Machine-learning estimates, not calculations

The nearest-neighbour configuration of one O atom in an interstitial position and a single As atom replacing O in α-quartz SiO2 was studied in estimated HSE06 (remark: shallow levels aren't counted), where its transition level below conduction band (-1/-3) equals 1.32 eV.

The first-neighbour pair formed by one H atom in an interstitial position and interstitial Na in diamond cubic Si (Fd-3m) was studied in ML-predicted HSE06 (remark: shallow levels aren't counted), where its transition level below conduction band (+2/0) equals 1 eV.